amorphous silicon boron hafnium lanthanum oxynitride (Si$_{0.35}$B$_{0.27}$Hf$_{0.23}$La$_{0.15}$O$_{1.369}$N$_{0.28}$) by ML-r2SCAN+rVV10 (remark: a learned potential made the glass) => Young's modulus 87 GPa
EuAuF6 in P-1 by ML-DFT-r2SCAN (remark: without LO-TO splitting) => highest zone-center phonon frequency 572 cm⁻¹
BaLiSb (210) surface in Pnma, from the bulk band edges by ML-DFT-HSE06 => ionization potential 3.7 eV
NaAsP2S6 in #4 by ML-DFT-r2SCAN => bulk modulus 15 GPa
amorphous Zr$_{0.7}$Al$_{0.3}$O$_{1.85}$/1L WSe$_{2}$ by ML-r2SCAN with hybrid band edges (remark: a learned potential made the glass; this method failed a lab check) => electron barrier 1.2 eV
amorphous Hf$_{0.8}$Ge$_{0.16}$Ta$_{0.04}$O$_{x}$ by ML-r2SCAN+rVV10 (remark: a learned potential made the glass) => formation energy -3.4 eV/atom
RhPt$_{8}$Ni$_{3}$Sr$_{3}$Ba in P4/mmm by ML-DFT-r2SCAN => plasma frequency 3.2 eV
amorphous Se$_{0.78}$Sb$_{0.16}$Zn$_{0.06}$ by ML-r2SCAN+rVV10 (remark: a learned potential made the glass) => density 4.7 g/cm³
HfSeS in P2$_{1}$/m by ML-DFT-HSE06 => predicted band gap 1.4 eV
cubic ZrO$_{2}$(111) covered by hexagonal TiB$_{2}$(0001) by ML-r2SCAN+rVV10 with HSE06 band edges (remark: this method failed a lab check) => electron barrier 0.8 eV
InAs0.5625P0.4375/InAs0.1875P0.8125 on InP(001) by ML-HSE06 + SOC (remark: this method failed a lab check) => hole barrier from the first layer into the second 0.2 eV
platinum diarsenide in Pa-3, tellurium substitutional on arsenic by ML-DFT-HSE06 (remark: further charges may be stable) => transition level above valence band (+1/0) 0.6 eV
Al$_{x}$Ga$_{1-x}$As (x = 0.75)–AlAs heterointerface, coherently strained to (110)-oriented GaAs by ML-HSE06 + SOC (remark: this method failed a lab check) => hole barrier from the first layer into the second 0.2 eV
Ti$_{4}$Fe$_{4}$Sr$_{8}$P$_{3}$N$_{12}$S in P4mm by ML-DFT-r2SCAN => predicted band gap 0.0 eV
amorphous Sc$_{2}$Sn$_{2}$O$_{7}$/InP by ML-r2SCAN with hybrid band edges (remark: a learned potential made the glass; this method failed a lab check) => electron barrier 0.8 eV
NaMn3Ge4 in R-3m by ML-DFT-r2SCAN => predicted band gap 0.0 eV
BaB$_{38}$N$_{38}$ (1-10) surface in P-1 by ML-DFT-r2SCAN => surface energy 1.4 J/m²
Na$_{2}$SrO$_{4}$ in I4$_{1}$/a, at 300 kelvin by ML-DFT-r2SCAN => isotopically pure lattice thermal conductivity 4 W/(m K)
Al$_{2}$CaSi$_{2}$S$_{8}$ in Cc, at 300 kelvin by ML-DFT-r2SCAN => isotopically pure lattice thermal conductivity 0.8 W/(m K)
ZnCdTe$_{2}$ in I-42d, vanadium substitutional on zinc by ML-DFT-HSE06 (remark: further charges may be stable) => transition level above valence band (+1/0) 0.7 eV
TmCoSn5 in P4/mmm, (112) surface by ML-DFT-r2SCAN => work function 4.2 eV
Li3Zn4In2P3Se16 in R3m by ML-r2SCAN+rVV10 => mean lattice thermal conductivity with one isotope of each element at 300 K by the Boltzmann equation in r2SCAN 1.1 W/(m K)
In$_{4}$BeZn$_{2}$Te$_{9}$ in I-43m by ML-DFT-r2SCAN => bulk modulus 33 GPa
Mg$_{2}$GeSe$_{4}$ in Pnma by ML-r2SCAN+rVV10 => mean lattice thermal conductivity with one isotope of each element at 300 K by the Boltzmann equation in r2SCAN 2.9 W/(m K)